Surrogate-model predictions

Within ML-estimated HSE06, Pd on the C sublattice with one Ga atom in place of a host C atom as its nearest neighbour in 4H-SiC (P63mc) is found to have a pair binding energy at total charge +1 of 1.09 eV. Within ML-estimated HSE06, Ca in place of one Ga atom paired with a Ga vacancy in monoclinic Ga2O3 is found to have a charge-conserving binding energy for Ca_Ga(-1) + v_Ga(-2) → Ca_Ga–v_Ga(-3) of -0.2 eV. A nearest-neighbor pair of Si at a Hf site and a Be_Hf substitution in polar orthorhombic HfO2 (Pca21) was studied in ML-HSE06, where its pair binding energy for a Fermi level at the host's own trapped hole's level equals 0.98 eV.